Surrogate-model predictions for real and hypothetical materials:

We ran ML-r2SCAN+U on a neutral vacancy on the oxygen sublattice in garnet-type Na3Sc2V3O12 (O-rich) and found that its formation energy E_f is 5.3 eV.

When a neutral O vacancy in LiTiO(VO4) (P2/c) (O-rich) is calculated with ML-r²SCAN, the formation energy E_f is 3.6 eV.

When a neutral vacancy on the selenium sublattice in GeSiSe (P4/nmm, tetragonal) (Se-rich) is calculated with ML-r²SCAN, the formation energy E_f is 2.5 eV.

We ran ML-r²SCAN on a neutral vacancy on the oxygen sublattice in Cu7Si3Ni6Mo3O26 (P212121, orthorhombic) (O-rich) and found that its formation energy E_f is 3.3 eV.